Within ML-r2SCAN+rVV10, O8H4Te8 (P21, No. 4) is found to have an estimated aV (lowest direct gap) of 2.09 eV.
Within ML-r²SCAN, Na2Ti6O13 (C2/m, No. 12) is found to have an estimated aV (lowest direct gap) of -1.83 eV.
Within ML-r2SCAN+U, Ba3V20Co3O48 (P21, No. 4) is found to have an estimated aV (lowest direct gap) of 0.91 eV.
Sr2SnGeTe4 (R-3m, No. 166) was studied in ML-r2SCAN+rVV10, where its estimated aV (lowest direct gap) equals 0.05 eV.
EuErCuS3 (Cmcm) was studied in ML-r²SCAN (remark: 4f levels left out), where its estimated aV (lowest direct gap) equals 0.89 eV.
RbLuBeS3 (Cmcm) was studied in ML-r²SCAN, where its estimated aV (lowest direct gap) equals 1.60 eV.
Within ML-r2SCAN+rVV10, Ba3SiF2 (Fddd, No. 70) is found to have an estimated aV (lowest direct gap) of 0.97 eV.
Within ML-r2SCAN+U, MgNi2Bi6Pt3O18 (Pc) is found to have an estimated aV (lowest direct gap) of -0.15 eV.
Y2MnS4 (Pnma, No. 62) was studied in ML-r2SCAN+rVV10, where its estimated aV (lowest direct gap) equals 2.76 eV.
PtSi15O32 (C2, No. 5) was studied in ML-r²SCAN, where its estimated aV (lowest direct gap) equals -1.34 eV.
Mn5CrO8 (C2/m, No. 12) was studied in ML-r2SCAN+U, where its estimated aV (lowest direct gap) equals 0.84 eV.
BaYAgSe3 (Cmcm, No. 63) was studied in ML-r2SCAN+rVV10, where its estimated aV (lowest direct gap) equals 0.59 eV.